zinc-blende ZnTe(110) covered by cubic CaF<sub>2</sub>(110), lattice match 2 by ML-r2SCAN+rVV10 with HSE06 band edges => VBO (CaF<sub>2</sub> − ZnTe) -5.12 eV
cubic GeTe(100) covered by tetragonal MgSiAs<sub>2</sub>(101) by ML-r2SCAN+rVV10 with HSE06 band edges => VBO (MgSiAs<sub>2</sub> − GeTe) -0.89 eV
rhombohedral SrZrN<sub>2</sub>(10-14) covered by trigonal ThCu<sub>2</sub>P<sub>2</sub>(0001) by ML-r2SCAN+rVV10 with HSE06 band edges => VBO (ThCu<sub>2</sub>P<sub>2</sub> − SrZrN<sub>2</sub>) 0.43 eV
Fd-3m MgRh2O4(100) on Fm-3m ScN(100) by ML-r2SCAN+rVV10 with HSE06 band edges => VBO (MgRh<sub>2</sub>O<sub>4</sub> − ScN) -1.08 eV